Ba2Pd2PtSn3Zn3 (space group P1) was studied in ML-r2SCAN, where its bulk elastic modulus equals 66 GPa.
Va_S in AlInS5Sr2 (space group Cmc21) was studied in ML-r2SCAN with HSE06 band edges (remark: further charges may be stable), where its trap level E_t − E_v (+1/0) equals 2.15 eV.
Within ML-r2SCAN, LuPrTe3 (space group Pnma) is found to have an electronic dielectric permittivity ε_el (r2SCAN meta-GGA) of 10.2.
Within an ML model of a learned potential, amorphous Ti0.57Te0.43O1.15N0.567 is found to have a specific mass of 4.70 g/cm3.
Ge2MgPd3Pt2 (space group P-3m1) was studied in ML-r2SCAN, where its predicted VBM–CBM gap equals 0.00 eV.
Zr53Hf29Nb14W4 glass was studied in ML-r2SCAN (remark: a learned potential made the glass; the modulus is about 15% above a fully relaxed glass's), where its Young's modulus E equals 71 GPa.
Mn3Tl on amorphous HfO2 was studied in ML-r2SCAN (remark: a learned potential made the glass; this method failed a lab check), where its metal gate effective work function equals 4.07 eV.
amorphous Si53N47 at 2.563 g/cm³ was studied in ML-r2SCAN+rVV10 (remark: a learned potential made the glass), where its Young's modulus E equals 185 GPa.
Cl8Mg16SSe7 (space group I4mm) was studied in ML-r2SCAN, where its predicted VBM–CBM gap equals 0.04 eV.
Within ML-r2SCAN, amorphous 56.1SiO2–22La2O3–22MgO (mol%) (remark: a learned potential made the glass) is found to have a predicted E_g (with band tails) of 4.48 eV.
a film of Zr(0001) on rock salt-type HfN(110) was studied in ML-r2SCAN+rVV10 (remark: this method failed a lab check), where its ideal work of separation equals 4.13 J m-2.
an Al0.9375Ga0.0625As0.875Sb0.125/Zn0.8125Mg0.1875Se heterostructure, coherently strained to (001)-oriented GaAs was studied in ML-HSE06 with spin–orbit coupling (remark: this method failed a lab check), where its conduction band offset of the second layer with respect to the first layer equals -0.12 eV.
Bi8LaSb15 (space group Cm) was studied in ML-r2SCAN+rVV10, where its bulk elastic modulus equals 34.9 GPa.
ScVO3 (space group R-3) was studied in ML-r2SCAN+U, where its G equals 82 GPa.
Ir2V2Y (space group I4/mmm) was studied in ML-r2SCAN, where its bulk elastic modulus equals 178 GPa.
Ag33AuGa2NiRb4Se4 (space group I-4) was studied in ML-HSE06, where its predicted VBM–CBM gap equals 0.00 eV.
Within ML-r2SCAN+rVV10, amorphous Si0.88Ba0.05Al0.04B0.03O0.938N0.652 (remark: a learned potential made the glass) is found to have a Young's modulus E of 123 GPa.
Ag5GaLa2Pd4Pt8 (space group P-3m1) was studied in ML-r2SCAN, where its Drude plasma frequency equals 3.52 eV.
Within ML-r2SCAN+rVV10 with HSE06 band edges, N_S in Ba2S8Ti3 (space group C2/m) (Δμ at the growth limit of lowest defect ΔH_f) (remark: further charges may be stable) is found to have a defect formation energy at mid-gap of 1.78 eV.
amorphous 49SrO–30ZrO2–21HfO2 (mol%) was studied in ML-r2SCAN+rVV10 (remark: a learned potential made the glass), where its energy of formation equals -3.49 eV per atom.
a SrCl2(111)/LaAsTe(100) stack was studied in ML-r2SCAN+rVV10 (remark: this method failed a lab check), where its ideal work of separation equals 0.37 J m-2.
amorphous 69SiO2–31MgO (mol%) was studied in ML-r2SCAN (remark: a learned potential made the glass), where its ΔE_f equals -2.91 eV per atom.
Within ML-r2SCAN+rVV10 with HSE06 band edges, YPt3(100)/CdAs2(100) (remark: this method failed a lab check) is found to have an n-type Schottky barrier of 0.16 eV.
Within ML-r2SCAN, Co2Ho3Zn4 (space group P42nm) is found to have a bulk resistivity at room temperature of 62 μΩ-cm.